{"compound": "SrCeGe2O7", "space_group": "C2", "method": "ML-r2SCAN", "vibrational free energy (100 K) [meV/atom]": 62.5}
{"compound": "Mg2Sn(111) deposited on HgMgTe2(100) (P-4m2) [zincblende (110)]", "method": "ML-r²SCAN+rVV10", "interface dipole [eV]": -1.14}
{"compound": "In3LuAs4", "space_group": "P-4n2", "method": "ML-r2SCAN", "hole Frohlich coupling": 0.33}
{"compound": "Hf12V8Fe10Co3", "space_group": "P312", "method": "ML-r2SCAN", "elastic constant (C12) [GPa]": 91}